Values estimated by a neural network (not calculations).

crystalline ReW–a-Al2O3 interface by ML-r2SCAN meta-GGA (remark: a learned potential made the glass) → unrelaxed W_ad 2.41 J m-2
AlRe on amorphous SiO2 by ML-r2SCAN meta-GGA (remark: a learned potential made the glass) → unrelaxed W_ad 0.86 J m-2
RhRu on amorphous ZrO2 by ML-r2SCAN meta-GGA (remark: a learned potential made the glass) → unrelaxed W_ad 1.97 J m-2
crystalline WZn–a-HfSiO4 interface by ML-r2SCAN meta-GGA (remark: a learned potential made the glass) → unrelaxed W_ad 1.49 J m-2
LuTc–a-ZrO2 interface by ML-r2SCAN meta-GGA (remark: a learned potential made the glass) → unrelaxed W_ad 4.09 J m-2
Ir3W–a-HfSiO4 interface by ML-r2SCAN meta-GGA (remark: a learned potential made the glass) → unrelaxed W_ad 1.12 J m-2
NiRh–a-Al2O3 interface, with 4.5 O/nm² at the interface by ML-r2SCAN meta-GGA (remark: a learned potential made the glass) → unrelaxed W_ad 1.84 J m-2
ReRh–a-ZrO2 interface, with 7 O/nm² at the interface by ML-r2SCAN meta-GGA (remark: a learned potential made the glass) → unrelaxed W_ad 2.27 J m-2
AlCd–a-SiO2 interface by ML-r2SCAN meta-GGA (remark: a learned potential made the glass) → unrelaxed W_ad 0.31 J m-2
Ni3Sc–a-HfO2 interface, with 7 O/nm² at the interface by ML-r2SCAN meta-GGA (remark: a learned potential made the glass) → unrelaxed W_ad 3.85 J m-2
La3Ir–a-HfO2 interface by ML-r2SCAN meta-GGA (remark: a learned potential made the glass) → unrelaxed W_ad 2.89 J m-2
crystalline MoAlC2–a-HfO2 interface by ML-r2SCAN meta-GGA (remark: a learned potential made the glass) → unrelaxed W_ad 2.41 J m-2
crystalline Ba3ZrN4–a-HfO2 interface, with 2 O/nm² at the interface by ML-r2SCAN meta-GGA (remark: a learned potential made the glass) → unrelaxed W_ad 2.94 J m-2
NbSc–a-HfSiO4 interface by ML-r2SCAN meta-GGA (remark: a learned potential made the glass) → unrelaxed W_ad 3.21 J m-2
Co3Ba–a-HfSiO4 interface by ML-r2SCAN meta-GGA (remark: a learned potential made the glass) → unrelaxed W_ad 1.67 J m-2
ZrGa–a-Al2O3 interface by ML-r2SCAN meta-GGA (remark: a learned potential made the glass) → unrelaxed W_ad 1.84 J m-2
Ta3Y–a-ZrO2 interface by ML-r2SCAN meta-GGA (remark: a learned potential made the glass) → unrelaxed W_ad 3.78 J m-2
Tc3V–a-HfO2 interface by ML-r2SCAN meta-GGA (remark: a learned potential made the glass) → unrelaxed W_ad 2.74 J m-2
Al3La on amorphous HfSiO4 by ML-r2SCAN meta-GGA (remark: a learned potential made the glass) → unrelaxed W_ad 1.65 J m-2
Bi3Au–a-SiO2 interface by ML-r2SCAN meta-GGA (remark: a learned potential made the glass) → unrelaxed W_ad 0.04 J m-2
IrNi–a-HfSiO4 interface by ML-r2SCAN meta-GGA (remark: a learned potential made the glass) → unrelaxed W_ad 1.06 J m-2
crystalline TaTiN2–a-SiO2 interface by ML-r2SCAN meta-GGA (remark: a learned potential made the glass) → unrelaxed W_ad 0.42 J m-2
Ti3Sn on amorphous Al2O3 with 4.5 O/nm² between them by ML-r2SCAN meta-GGA (remark: a learned potential made the glass) → unrelaxed W_ad 2.35 J m-2
AlPb on amorphous HfO2 by ML-r2SCAN meta-GGA (remark: a learned potential made the glass) → unrelaxed W_ad 1.13 J m-2